formula  method  unrelaxed interfacial cleavage energy [J m-2]
TaSe₂/1L SnS contact  ML-r2SCAN+rVV10  0.38
VN(100)/1L PbI₂ contact  ML-r2SCAN+rVV10  0.29
PtTe₂/1L BiOBr contact  ML-r2SCAN+rVV10  0.22
Tl(0001)/1L Bi₂Se₃ contact  ML-r2SCAN+rVV10  0.52